Surrogate-model predictions for real and hypothetical materials.

Crystal, Functional, Remark, Valence-band offset (film minus the substrate) [eV]
AgGaSe2(101) deposited on Si2N2O(100), ML-r²SCAN+rVV10 with HSE06 band edges, -, 2.0
R-3m RbDyO2(10-11) on R-3m RbHoSe2(10-14), ML-r²SCAN+rVV10 with HSE06 band edges, 4f levels left out, -1.8
MgO(100) deposited on Al4CO4(110), ML-r²SCAN+rVV10 with HSE06 band edges, -, -0.6
"BaAgP(10-10) deposited on Si(110), fit 2", ML-r²SCAN+rVV10 with HSE06 band edges, -, 0.4
Sm2O2Te(103) deposited on Cs2TeCl6(110), ML-r²SCAN+rVV10 with HSE06 band edges, 4f levels left out, 2.5
Cc Cu2GeSe3(010) on I-42d MgSiAs2(001), ML-r²SCAN+rVV10 with HSE06 band edges, -, 0.3
"Pnma ScAlO3(100) on P3221 SiO2(10-11), fit 4", ML-r²SCAN+rVV10 with HSE06 band edges, -, 1.0
NaInSe2(10-11) deposited on TlErS2(0001), ML-r²SCAN+rVV10 with HSE06 band edges, 4f levels left out, -1.3
CaZn2As2(0001) deposited on ferroelectric orthorhombic ZrO2(210), ML-r²SCAN+rVV10 with HSE06 band edges, -, 3.7
BaGeO3(001) deposited on ZnAl2S4(110), ML-r²SCAN+rVV10 with HSE06 band edges, -, -1.0
P42/mnm TiO2(100) on F-43m InAs(110), ML-r²SCAN+rVV10 with HSE06 band edges, -, -2.6
BaF2(111) deposited on hexagonal MoTe2(0001), ML-r²SCAN+rVV10 with HSE06 band edges, -, -4.0